Estimated by a model fitted to DFT

Crystal & Method & Remark & Ideal work of separation [J/m²] \\
\hline
film of Nb$_3$Se$_4$ (11$\bar{2}$0) on HfTe$_2$ (0001) & ML-estimated r2SCAN+rVV10 & - & 0.25 \\
film of TaSi$_2$ (0001) on BaS$_3$ (100) & ML-estimated r2SCAN+rVV10 & this method failed a lab check: work of separation & 1.78 \\
P63/mmc Nd(0001) on Cmcm ZrSi2(010) & ML-estimated r2SCAN+rVV10 & - & 3.29 \\
film of SrCaSn (100) on ZnP$_2$ (001) & ML-estimated r2SCAN+rVV10 & - & 1.22 \\
RuAl (110) bonded to Mo-terminated Mo$_3$Si (001) (A15 type) & ML-estimated r2SCAN+rVV10 & this method has passed no lab check, and failed one on pairs that react & 3.9 \\
film of TaB$_2$ (10$\bar{1}$1) on Ta$_2$Se (001) & ML-estimated r2SCAN+rVV10 & - & 0.62 \\
film of Mo$_5$Si$_3$ (100) on Ta$_4$N$_5$ (001) & ML-estimated r2SCAN+rVV10 & - & 2.99 \\
film of VP (10$\bar{1}$0) on WN (10$\bar{1}$2) & ML-estimated r2SCAN+rVV10 & - & 3.59 \\
film of Be (10$\bar{1}$1) on ZnSnP$_2$ (110) & ML-estimated r2SCAN+rVV10 & this method failed a lab check: work of separation & 1.66 \\
C2/m TiO(20-1) on I213 Hg3S2Cl2(100) & ML-estimated r2SCAN+rVV10 & this method failed a lab check: work of separation & 2.06 \\
film of ScAs (100) on Li$_3$NbO$_4$ (100) & ML-estimated r2SCAN+rVV10 & this method failed a lab check: work of separation & 0.73 \\
Be (0001) bonded to La$_2$SiO$_5$ (100) (X1 oxyorthosilicate type) & ML-estimated r2SCAN+rVV10 & this method failed a lab check: a work of adhesion's change between two substrates & 1.11 \\